Estimates for ideal, clean interfaces

LaAlO3 (110) [Pm-3m]/FeS2 (100) [Pa-3]; surrogate r²SCAN+rVV10; work of separation W_sep: 0.99 J/m^2
LaCd (100) [Pm-3m]/CuAl2 (101) [I4/mcm]; surrogate r²SCAN+rVV10; work of separation W_sep: 2.47 J/m^2
Rh (110) [Fm-3m]/CuAu (101) [P4/mmm]; surrogate r²SCAN+rVV10; work of separation W_sep: 3.33 J/m^2
MoP2 (010) [Cmc21]/ZnSnF6 (01-12) [R-3]; surrogate r²SCAN+rVV10 (remark: this method failed a lab check: work of separation); work of separation W_sep: 0.52 J/m^2
TiN (100) [Fm-3m]/WN (10-10) [P-6m2]; surrogate r²SCAN+rVV10; work of separation W_sep: 2.59 J/m^2
Ru5Si3 (110) [Pbam]/Hf5Si3 (10-10) [P63/mcm]; surrogate r²SCAN+rVV10; work of separation W_sep: 4.9 J/m^2
Zn (0001)/polar orthorhombic hafnia-structured ZrO2 (110) interface; surrogate r²SCAN+rVV10 (remark: this method failed a lab check: a work of adhesion's change between two substrates); work of separation W_sep: 0.96 J/m^2
Pd (100) [Fm-3m]/ZnSe (111)A [F-43m]; surrogate r²SCAN+rVV10 (remark: this method failed a lab check: work of separation); work of separation W_sep: 1.51 J/m^2
La (0001) [P63/mmc]/TiAl3 (001) [I4/mmm]; surrogate r²SCAN+rVV10; work of separation W_sep: 2.49 J/m^2
NbN (10-11) [P-6m2]/Ru (10-10) [P63/mmc]; surrogate r²SCAN+rVV10; work of separation W_sep: 4.86 J/m^2
Ca (001)/BaO-terminated BaZrO3 (001) interface; surrogate r²SCAN+rVV10 (remark: this method failed a lab check: a work of adhesion's change between two substrates); work of separation W_sep: 0.6 J/m^2
Cmcm Pd3S(111) on Cmcm TaB(111); surrogate r²SCAN+rVV10; work of separation W_sep: 4.01 J/m^2
R-3m Sr2NBr(10-14) on F-43m ZnTe(110); surrogate r²SCAN+rVV10; work of separation W_sep: 0.66 J/m^2
C2/m Pt3Si(11-1) on Pm-3m LaPb3(110); surrogate r²SCAN+rVV10; work of separation W_sep: 2.56 J/m^2
R-3m MoB2(10-14) on P-6m2 ZrTe(10-10); surrogate r²SCAN+rVV10; work of separation W_sep: 1.04 J/m^2
CrB (010) [Cmcm]/Li3PO4 (100) [Pnma]; surrogate r²SCAN+rVV10 (remark: this method failed a lab check: work of separation); work of separation W_sep: 0.88 J/m^2
Nb3B2 (110) [P4/mbm]/TiSi2 (010) [Fddd]; surrogate r²SCAN+rVV10; work of separation W_sep: 3.52 J/m^2
Ni3B (001) [Pnma]/Rh (100) [Fm-3m]; surrogate r²SCAN+rVV10; work of separation W_sep: 5.08 J/m^2
Pm-3m TmAu(111) on Fd-3m C(111); surrogate r²SCAN+rVV10 (remark: this method failed a lab check: work of separation); work of separation W_sep: 3.28 J/m^2
TiGe2 (111) [Fddd]/CoGe (100) [C2/m]; surrogate r²SCAN+rVV10; work of separation W_sep: 2.69 J/m^2
C2/c Ta6S(100) on Cmc21 Gd3GaO6(110); surrogate r²SCAN+rVV10 (remark: this method failed a lab check: work of separation); work of separation W_sep: 2.03 J/m^2
NiGe (101) [Pnma]/BaPdS2 (110) [Cmcm]; surrogate r²SCAN+rVV10 (remark: this method failed a lab check: work of separation); work of separation W_sep: 1.09 J/m^2
P63/mmc NbSe2(0001) on P42/mmc PtS(101); surrogate r²SCAN+rVV10 (remark: this method failed a lab check: work of separation); work of separation W_sep: 0.47 J/m^2
R-3m Bi(0001) on P-1 Bi4O7(010); surrogate r²SCAN+rVV10 (remark: this method failed a lab check: work of separation); work of separation W_sep: 0.27 J/m^2